Rough figures, taken from calculations and perturbed at random

{"compound": "monoclinic ZrO2", "system": "sulfur diffusing interstitially, 2- charge state", "method": "approximate r2SCAN", "remark": "r2SCAN's barrier changed by +0.90 eV from the smaller supercell to the larger, so it may not be converged in the cell's size; The r2SCAN search in 240 sites also met a path whose top is at only about 1.1 eV", "energy barrier for migration within the (1 0 0) plane [eV]": 2.3}
{"compound": "4H-SiC", "system": "germanium–boron defect pair (Ge_Si–B_C)", "method": "approximate HSE06", "(0/1-) defect level above the top of the valence band [eV]": 0.42}
{"compound": "α-Al2O3", "system": "zirconium–carbon defect pair (Zr_Al–C_Al)", "method": "approximate HSE06", "remark": "C_Al–Zr_Al(-2) has rearranged away from the named sites; the host may rearrange around C_Al–Zr_Al(-2); the host may rearrange around C_Al(-3)", "binding energy of the complex (C_Al³⁻ + Zr_Al¹⁺ → (C_Al-Zr_Al)²⁻, positive if bound) [eV]": 2.9}
{"compound": "diamond cubic Si", "space_group": "Fd-3m", "system": "Se on Si's site next to interstitial O", "method": "approximate HSE06", "binding energy of the complex (Se_Si⁰ + O_i⁰ → (Se_Si-O_i)⁰, positive if bound) [eV]": -0.19}
{"compound": "wurtzite GaN", "system": "silicon diffusing interstitially, 4+ charge state", "method": "approximate HSE06", "remark": "In r2SCAN another form that isn't compact lies up to 0.1 eV below the one that the barrier counts from", "energy barrier for migration within the (0 0 1) plane [eV]": 1.98}
{"compound": "InP", "space_group": "F-43m", "system": "Pt migration by the interstitial mechanism, zinc-blende, charge +1, unpaired electrons: 1", "method": "approximate HSE06", "Em (3D) [eV]": 0.9}
{"compound": "MgO", "space_group": "#225", "system": "vacancy–aluminum defect pair (V_Mg–Al_Mg)", "method": "approximate HSE06", "binding energy of the complex (p-type limit, EF = Ev, positive if bound) [eV]": -0.21}
{"compound": "hexagonal GeO2", "system": "vacancy–silicon defect pair (V_Ge–Si_Ge)", "method": "approximate HSE06", "remark": "Si_Ge–v_Ge(0) has rearranged away from the named sites; the host may rearrange around Si_Ge–v_Ge(0); Si_Ge–v_Ge can rearrange into a lower defect; v_Ge can rearrange into a lower defect", "binding energy of the complex (Si_Ge⁰ + V_Ge⁰ → (Si_Ge-V_Ge)⁰, positive if bound) [eV]": 0.47}